Estimates for ideal, clean interfaces

crystal	theory	remark	ideal work of separation [J/m2]
ScAl$_{3}$(111) deposited on Ta$_{4}$AlC$_{3}$(0001)	estimated r²SCAN+rVV10	-	3.78
HoAs(100) deposited on CuInS$_{2}$(110)	estimated r²SCAN+rVV10	this method failed a lab check: work of separation	0.87
Bi$_{4}$Se$_{3}$(0001) deposited on WC(10-11)	estimated r²SCAN+rVV10	-	2.06
ZrTe$_{3}$(001) deposited on CaI$_{2}$(0001)	estimated r²SCAN+rVV10	this method failed a lab check: work of separation	0.2